Wherever a method is named below, the value is a machine-learned estimate of what it would give, not a calculation or measurement. Some random noise has been added.

[ML-estimated HSE06 hybrid DFT] The binding energy (positive if they attract) (between neutral defects) for silicon at the oxygen position neighboring chlorine at an interstitial site (Si_O–Cl_i) in C-type Sc2O3 is 2.64 eV.
Modelling interstitial Sc next to interstitial Ta in zinc-blende SiGe (F-43m, an ordered alloy) with ML-estimated HSE06 hybrid DFT, one finds that the complex binding energy (neutral pair from neutral constituents, positive = bound) is 1.4 eV.
Here the segregation energy per atom (most stable interface position minus a position inside the semiconductor) for a single Sb atom replacing Ge at the Zr5Ge3/germanium (110) interface (remark: an idealized interface) is given by ML-estimated r2SCAN meta-GGA as -1.2 eV.
This section concerns an interface between Er5Si3 (Mn5Si3 type) and silicon (111) containing the Mo interstitial (remark: an idealized interface), whose interface segregation energy in ML-estimated r2SCAN meta-GGA is -1.6 eV.
In this work, the relaxed interfacial work of separation for rhodium (001) in contact with calcium titanate (100) across an interface containing Cl impurities at 6.1e14 cm⁻² (remark: not checked against measurements) at the ML-estimated r2SCAN meta-GGA level is 0.20 J/m².
Method: ML-estimated r2SCAN meta-GGA; property: segregation energy per dopant atom; structure: the B_i defect at the silicon (111) face beneath a layer of gold (remark: an idealized interface); value: -2.2 eV.
The ML-estimated r2SCAN meta-GGA functional places the relaxed work of separation (impurity left on the energetically preferred surface) for the titanium nitride (001)/sodium chloride (001) interface with C at 0.17 monolayer coverage (remark: not checked against measurements) at 0.3 J/m².
Within ML-estimated HSE06 hybrid DFT, the binding energy (positive if they attract) (between neutral defects) for W on Al's site next to interstitial C in rhombohedral LaAlO3 (R-3c) comes to about 2.5 eV.
We consider substitutional Mg on the Si site at the junction of Zr5Ge3 and silicon (110) (remark: an idealized interface), for which the ML-estimated r2SCAN meta-GGA segregation energy is -3.0 eV.
System: rhenium on germanium (110) with an extra Co atom between lattice sites at the interface (remark: an idealized interface); functional: ML-estimated r2SCAN meta-GGA; segregation energy (energy change on moving the dopant from inside the semiconductor to its most stable interface site): -2.5 eV.
With ML-estimated r2SCAN meta-GGA, the dopant segregation energy for an interstitial Zn atom at the interface between cobalt disilicide and silicon (110) (remark: an idealized interface) is about -1.71 eV.
